Task: estimate the ML-r²SCAN result for CaLa2F8 (C2/m).
Answer: hole mass 4.8 m_e

Task: estimate the ML-r²SCAN+rVV10 result for monoclinic Hg$_{3}$NpSe$_{2}$Cl$_{6}$ (#12).
Answer: hole mass 4.6 m_e